These calculated values have been blurred a little, so none is exact

Sc replacing Hf neighboring Y replacing Hf (Sc_{Hf}–Y_{Hf}) in monoclinic HfO2 (space group P21/c) was studied in approximate HSE06 (remark: the host may rearrange around Sc_Hf–Y_Hf(+1)), where its charge-state transition level (+/0) referenced to the VBM equals 0.65 eV.